Estimated by a model fitted to DFT

{"formula": "AuSn(0001) on KErTe₂(0001)", "xc": "ML-r²SCAN+rVV10", "remark": "this method failed a lab check: work of separation", "work of separation [J/m2]": 0.66}
{"formula": "Pm-3m ScRh3(110) on Im-3m K(100)", "xc": "ML-r²SCAN+rVV10", "work of separation [J/m2]": 1.36}
{"formula": "TbHg(110) on RuAl₂(101)", "xc": "ML-r²SCAN+rVV10", "remark": "this method failed a lab check: work of separation", "work of separation [J/m2]": 2.47}
{"formula": "KCl(100) on SiC₂N₄(100)", "xc": "ML-r²SCAN+rVV10", "work of separation [J/m2]": 0.42}
{"formula": "Sc₃InN(111) on LaGaO₃(110)", "xc": "ML-r²SCAN+rVV10", "remark": "this method failed a lab check: work of separation", "work of separation [J/m2]": 2.48}
{"formula": "NiGe(001) on Au(110)", "xc": "ML-r²SCAN+rVV10", "work of separation [J/m2]": 2.19}
{"formula": "Th(111) on ZrIr₃(111)", "xc": "ML-r²SCAN+rVV10", "work of separation [J/m2]": 4.06}
{"formula": "ScRh₃(111) on PtAl(110)", "xc": "ML-r²SCAN+rVV10", "work of separation [J/m2]": 3.64}
{"formula": "IrSi(011) on FeSn(101̄0)", "xc": "ML-r²SCAN+rVV10", "work of separation [J/m2]": 2.59}
{"formula": "wurtzite-type AlN(112̄0)–W(110) interface", "xc": "ML-r²SCAN+rVV10", "remark": "this method failed its lab check", "work of separation [J/m2]": 2.63}
{"formula": "Ir₃Si₄(100) on HfIr₃(100)", "xc": "ML-r²SCAN+rVV10", "work of separation [J/m2]": 5.6}
{"formula": "PdTe₂(0001) on GaAs(110)", "xc": "ML-r²SCAN+rVV10", "remark": "this method failed a lab check: work of separation", "work of separation [J/m2]": 0.36}
{"formula": "rutile-type RuO₂(110)–Mg(0001) interface", "xc": "ML-r²SCAN+rVV10", "remark": "this method has passed no lab check, and failed one on pairs that react", "work of separation [J/m2]": 3.27}
{"formula": "Nb₃Se₄(112̄0) on LaSn₃(100)", "xc": "ML-r²SCAN+rVV10", "work of separation [J/m2]": 1}
{"formula": "SrSnO₃(010) on CsCl(100)", "xc": "ML-r²SCAN+rVV10", "work of separation [J/m2]": 0.65}
{"formula": "V₃Sb(100) on TaTe₂(201̄)", "xc": "ML-r²SCAN+rVV10", "work of separation [J/m2]": 1.62}
{"formula": "zircon-type ZrSiO₄(101)–Ce(001) interface", "xc": "ML-r²SCAN+rVV10", "remark": "this method failed a lab check: a work of adhesion's change between two substrates", "work of separation [J/m2]": 1.88}
{"formula": "P6/mmm ThNi2(0001) on Pm-3n Mo3Ge(100)", "xc": "ML-r²SCAN+rVV10", "work of separation [J/m2]": 4.9}
{"formula": "InNbO₄(110) on AlSb(110)", "xc": "ML-r²SCAN+rVV10", "work of separation [J/m2]": 1.06}
{"formula": "Immm V3B4(001) on F-43m NiMnSb(111)", "xc": "ML-r²SCAN+rVV10", "work of separation [J/m2]": 3.89}
{"formula": "Ni₂Si(100) on Ni(110)", "xc": "ML-r²SCAN+rVV10", "work of separation [J/m2]": 4.66}
{"formula": "FeRh(110) on NiFe₂O₄(100) [spinel (110)]", "xc": "ML-r²SCAN+rVV10", "remark": "this method failed a lab check: work of separation", "work of separation [J/m2]": 1.96}
{"formula": "K(100) on SrCuAs(101̄0)", "xc": "ML-r²SCAN+rVV10", "remark": "this method failed a lab check: work of separation", "work of separation [J/m2]": 0.52}
{"formula": "Pt₂Si(112) on Ru(0001)", "xc": "ML-r²SCAN+rVV10", "work of separation [J/m2]": 3.86}
{"formula": "BaNbO₃(100) on CaNb₂O₄(100)", "xc": "ML-r²SCAN+rVV10", "remark": "this method failed a lab check: work of separation", "work of separation [J/m2]": 1.65}
{"formula": "FeB-type TiSi(001)–Ce(001) interface", "xc": "ML-r²SCAN+rVV10", "remark": "this method has passed no lab check, and failed one on pairs that react", "work of separation [J/m2]": 2.71}
{"formula": "CoSi₂(111) on PrB₆(111)", "xc": "ML-r²SCAN+rVV10", "work of separation [J/m2]": 1.98}
{"formula": "Hf₃Si₂(100) on Mo₃Ge(110)", "xc": "ML-r²SCAN+rVV10", "work of separation [J/m2]": 4.5}
{"formula": "LiZn(100) on Rb₂HgO₂(001)", "xc": "ML-r²SCAN+rVV10", "remark": "this method failed a lab check: work of separation", "work of separation [J/m2]": 0.71}
{"formula": "Fddd Sc2S3(001) on F-43m CdS(110)", "xc": "ML-r²SCAN+rVV10", "work of separation [J/m2]": 0.61}
{"formula": "ScPd₃(111) on Co₂AlSi₂(011̄1)", "xc": "ML-r²SCAN+rVV10", "work of separation [J/m2]": 3.15}
{"formula": "Zr-terminated orthorhombic perovskite-type SrZrO₃(010)–Ca(001) interface", "xc": "ML-r²SCAN+rVV10", "remark": "this method failed a lab check: a work of adhesion's change between two substrates", "work of separation [J/m2]": 1.11}